ML estimates (not simulated directly).

We ran ML-HSE06 + spin-orbit coupling on the In0.5625Ga0.4375As–Zn0.5Cd0.5Se heterointerface grown on Hg0.5Cd0.5S(001) (remark: this method failed a lab check) and found that its barrier height for electrons going from the first layer to the second layer is 0.28 eV. We ran ML-HSE06 hybrid DFT on UO3 [I41/amd] and found that its predicted band gap is 3.61 eV. When Rh on Nb's site in Ba2TmNbO6 [Fm-3m] is calculated with ML-r2SCAN with HSE06 band edges (remark: further charges may be stable; 4f levels left out), the charge-state transition level (0/−) referenced to the VBM is 1.43 eV. We ran ML-r2SCAN with HSE06 band edges on a film of ErPt3 on Ge(001) (remark: this method failed a lab check; 4f levels left out) and found that its Schottky barrier height for electrons is 0.59 eV.